Machine-learning estimates, not calculations

compound  symmetry  case  functional  result
crystalline InGaZnO4, with Ga and Zn ordered in rows  -  nearest-neighbour pair of the Sc_In substitutional defect and substitutional Ge on the Ga site  ML-estimated HSE06  equilibrium binding energy at the conduction band's bottom 0.02 eV
beta-Si3N4  -  nearest-neighbor pair of a lanthanum atom occupying a silicon site and a B_Si substitution  ML-HSE06  binding energy evaluated at mid-gap -0.06 eV
θ-Al2O3  -  C_Al-Mg_Al complex  ML-HSE06  binding energy of the -1 complex 0.35 eV
wurtzite GaN  -  Mo on the Ga site next to a Be atom at an interstitial site  ML-HSE06  binding energy (attraction positive) for Mo_Ga(+3) + Be_i(+2) → Mo_Ga–Be_i(+5) -2.41 eV
sinoite (Si2N2O)  -  P_N substitutional defect next to Be on the Si sublattice  ML-estimated HSE06  binding energy for Be_Si(0) + P_N(+1) → Be_Si–P_N(+1) 3.79 eV
4H-SiC  -  Ge in place of one Si atom paired with a Pd_Si substitution  ML-estimated HSE06  binding energy (positive if they attract) (Fermi level at the conduction band's bottom) -0.11 eV
rutile GeO2  -  interstitial Co atom paired with one F atom in an interstitial position at nearest-neighbour distance  ML-predicted HSE06  binding energy (positive if they attract) (Co_i(+2) + F_i(0) → Co_i–F_i(+2)) 1.02 eV
bixbyite In2O3  -  1NN complex of Ge occupying one In site with one Cl atom in place of a host O atom  ML-predicted HSE06  complex binding energy with E_F at the conduction band's bottom -0.34 eV
rutile TiO2  P42/mnm  nearest-neighbour pair of the Li_i defect and F occupying one O site  estimated HSE06  binding energy of the +1 complex -0.08 eV
rock-salt MgO  -  carbon atom occupying an oxygen site next to an In_Mg substitution  ML-estimated HSE06  neutral binding energy 3.83 eV
HfZrO4  Pc  Ag on the Zr sublattice adjacent to Al occupying one Hf site, an ordered alloy  ML-predicted HSE06  charge-neutral pair binding energy 1.27 eV
zinc-blende InP  -  iodine on the phosphorus site next to a fluorine atom at an interstitial site  ML-HSE06  binding energy at E_F = mid-gap 0.84 eV
rutile SnO2  -  N_O-Y_Sn pair  ML-HSE06  binding energy evaluated at the valence band's top 1.79 eV
GaSb-I  -  1NN complex of Zn substituting for Ga with Mo at a site normally held by Ga  estimated HSE06  binding energy in the neutral charge state 0.58 eV
low quartz (SiO2)  -  C_O-Cu_Si pair  ML-HSE06  fixed-charge binding energy (q = -5) -3.18 eV
diamond-cubic Ge  Fd-3m  Lu on Ge's site next to N on Ge's site  ML-estimated HSE06  neutral-state association energy 2.06 eV
tetragonal SrTiO3  -  complex of Nb occupying one Sr site and Be substituting for Ti at nearest-neighbour separation  estimated HSE06  binding energy (positive if they attract) (Be_Ti(-2) + Nb_Sr(+1) → Be_Ti–Nb_Sr(-1)) 0.19 eV
monoclinic HfO2  -  interstitial Co atom and one N atom in an interstitial position on neighbouring sites  ML-HSE06  defect-pair binding energy for Co_i(0) + N_i(-3) → Co_i–N_i(-3) 0.57 eV
2H-MoS2  -  Se at a S site next to a K_i interstitial  surrogate HSE06  charge-conserving binding energy for Se_S(0) + K_i(+1) → Se_S–K_i(+1) -0.04 eV
wurtzite ZnO  -  interstitial Li atom as a nearest neighbour of the Li interstitial  ML-predicted HSE06  binding energy (positive if they attract) (Li_i(+1) + Li_i(+1) → Li_i–Li_i(+2)) -0.32 eV
zinc-blende ZnTe  -  Ca_Zn-H_i pair  ML-HSE06  binding energy in the neutral charge state 0.27 eV
cubic GaAs  -  Li in place of one Ga atom paired with Mo at a Ga site  ML-HSE06  binding energy for Li_Ga(-2) + Mo_Ga(+1) → Li_Ga–Mo_Ga(-1) 0.7 eV
wurtzite AlN  -  Be at a site normally held by Al immediately neighbouring substitutional Cl on the N site  estimated HSE06  neutral-state association energy 5.47 eV
h-BN  P63/mmc  complex of Mg in place of one B atom and P in place of one N atom  ML-predicted HSE06  neutral binding energy 1.41 eV
zinc-blende CdTe  -  complex of N in place of one Te atom and interstitial K  ML-HSE06  binding energy in the neutral charge state 1.99 eV
rhombohedral LaAlO3  R-3c  vacancy of La next to a vacancy of La  ML-estimated HSE06  binding energy associated with v_La(-3) + v_La(-3) → v_La–v_La(-6) -1.33 eV
C-type Y2O3  -  Zr on Y's site next to interstitial Mn  ML-estimated HSE06  binding energy (positive if they attract) (Zr_Y(+1) + Mn_i(+2) → Zr_Y–Mn_i(+3)) -0.34 eV
beta-Ga2O3  C2/m  Zn_Ga-Cu_i complex  surrogate HSE06  binding energy with the Fermi level at the conduction band's bottom 0.72 eV
wurtzite BeO  P63mc  B-on-Be substitution in the first coordination shell of Cu at an interstitial site  ML-predicted HSE06  defect-pair binding energy for B_Be(+1) + Cu_i(+1) → B_Be–Cu_i(+2) -0.37 eV
m-ZrO2  -  Fe on Zr's site next to Sb on Zr's site  ML-estimated HSE06  binding energy of the pair in charge state -1 0.54 eV
tetragonal SnO  -  nearest-neighbour pair of Ti on the Sn sublattice and one Cl atom in place of a host O atom  ML-estimated HSE06  complex binding energy, Cl_O(+1) + Ti_Sn(0) → Cl_O–Ti_Sn(+1) 0.08 eV
diamond cubic Si  Fd-3m  first-neighbour pair formed by the Pt_Si substitutional defect and substitutional Ge on the Si site  ML-HSE06  energy gain upon Ge_Si(0) + Pt_Si(0) → Ge_Si–Pt_Si(0) 0.1 eV